Surrogate-model predictions

| crystal | symmetry | case | method | association energy (positive means attraction) for neutral pair from neutral constituents [eV] |
|---|---|---|---|---|
| monoclinic HfO2 | P21/c | interstitial Cu next to interstitial K | estimated hybrid DFT (HSE06) | 1.47 |